| Crystal | Symmetry | Method | Result |
|---|---|---|---|
| ordered InAs₀.₂P₀.₈ | I4̄ | ML-r²SCAN+rVV10 | mean linear thermal expansion at 300 K 4.6 ppm/K |
| KPt₂As₂ | I4/mmm | ML-r²SCAN, quasi-harmonic to first order | mean linear thermal expansion at 300 K by r2SCAN 19.4 10⁻⁶/K |
| TiSb | Fm-3m | ML-r2SCAN | mean linear thermal expansion at 300 K 10.3 ppm/K |
| lutetium niobate | C2/c | ML-r2SCAN | mean linear thermal expansion at 300 K 9.4 ppm/K |
| LiNiAsO4 | P4122 | ML-r²SCAN, quasi-harmonic to first order | mean linear thermal expansion at 300 K by r2SCAN 9.5 10⁻⁶/K |
| Ba₄Ca₃BeSiPd | Aea2 | ML-r²SCAN, quasi-harmonic to first order | mean linear thermal expansion at 300 K by r2SCAN 17.3 10⁻⁶/K |
| Zr₂Ti₂Cu₅ | C2/m | ML-r²SCAN, quasi-harmonic to first order | mean linear thermal expansion at 300 K by r2SCAN 10.5 10⁻⁶/K |
| Cd₄Ta₂O₉ | P3̄c1 | ML-r²SCAN, quasi-harmonic to first order | mean linear thermal expansion at 300 K by r2SCAN 7.5 10⁻⁶/K |
| CaPt₂Al | P6₃/mmc | ML-r²SCAN, quasi-harmonic to first order | mean linear thermal expansion at 300 K by r2SCAN 11.9 10⁻⁶/K |
| Zr₂Zn₄In₂Co₈Ir | C222 | ML-r²SCAN, quasi-harmonic to first order | mean linear thermal expansion at 300 K by r2SCAN 12.1 10⁻⁶/K |
| Al6TlCd4Ru3Pt2 | Fm-3m | ML-r²SCAN, quasi-harmonic to first order | mean linear thermal expansion at 300 K by r2SCAN 12.1 10⁻⁶/K |
| GaY₂Al₆ | I4₁/amd | ML-r²SCAN, quasi-harmonic to first order | mean linear thermal expansion at 300 K by r2SCAN 13.7 10⁻⁶/K |
| magnesium manganite | I4₁/amd | ML-r²SCAN, quasi-harmonic to first order | mean linear thermal expansion at 300 K by r2SCAN 6.9 10⁻⁶/K |
| ErNi₅B₂ | Immm | ML-r²SCAN, quasi-harmonic to first order | mean linear thermal expansion at 300 K by r2SCAN 10.0 10⁻⁶/K |
| Ca₃In₂P₄ | C2/c | ML-r²SCAN, quasi-harmonic to first order | mean linear thermal expansion at 300 K by r2SCAN 13.1 10⁻⁶/K |
| zinc molybdate | C2/c | ML-r2SCAN | mean linear thermal expansion at 300 K 12.6 ppm/K |
| Sr₃PuFeCu₈ | Cmcm | ML-r²SCAN, quasi-harmonic to first order | mean linear thermal expansion at 300 K by r2SCAN 16.7 10⁻⁶/K |
| Zr₁₀Al₃Sb₃ | P6̄2m | ML-r²SCAN, quasi-harmonic to first order | mean linear thermal expansion at 300 K by r2SCAN 7.9 10⁻⁶/K |
| Sc3SeS3 | P63/m | ML-r²SCAN+rVV10, quasi-harmonic to first order | mean linear thermal expansion at 300 K by r2SCAN 11.3 10⁻⁶/K |
| AcIn3 | Pm-3m | ML-r²SCAN, quasi-harmonic to first order | mean linear thermal expansion at 300 K by r2SCAN 18.7 10⁻⁶/K |
| YZrC2 | Amm2 | ML-r²SCAN, quasi-harmonic to first order | mean linear thermal expansion at 300 K by r2SCAN 6.6 10⁻⁶/K |
| SrNi₂ | Immm | ML-r²SCAN, quasi-harmonic to first order | mean linear thermal expansion at 300 K by r2SCAN 14.2 10⁻⁶/K |
| La₅Ga₃ | P6₃/mcm | ML-r2SCAN | mean linear thermal expansion at 300 K 13.4 ppm/K |
| Li₂Ge₂Te₃ | Cm | ML-r²SCAN+rVV10 | mean linear thermal expansion at 300 K 21.8 ppm/K |
| RaCaMgGe₄Ir₃ | P222 | ML-r²SCAN, quasi-harmonic to first order | mean linear thermal expansion at 300 K by r2SCAN 10.9 10⁻⁶/K |
| ZnV₂O₄ | I4₁/a | ML-r²SCAN+U | mean linear thermal expansion at 300 K 5.5 ppm/K |
| TaMoO₄ | Cmcm | ML-r²SCAN, quasi-harmonic to first order | mean linear thermal expansion at 300 K by r2SCAN 2.6 10⁻⁶/K |
| RbZnInAs₂ | C2/m | ML-r²SCAN+rVV10 | mean linear thermal expansion at 300 K 15.2 ppm/K |
| Ta₃Nb₂Ag₆Pd₉ | I4̄2m | ML-r²SCAN, quasi-harmonic to first order | mean linear thermal expansion at 300 K by r2SCAN 10.7 10⁻⁶/K |
| Co2FeGa | Fm-3m | ML-r²SCAN, quasi-harmonic to first order | mean linear thermal expansion at 300 K by r2SCAN 10.4 10⁻⁶/K |
| platinum carbide | P1̄ | ML-r2SCAN | mean linear thermal expansion at 300 K 6.1 ppm/K |
| La₂RuRh₄B₄ | Fmmm | ML-r²SCAN, quasi-harmonic to first order | mean linear thermal expansion at 300 K by r2SCAN 7.6 10⁻⁶/K |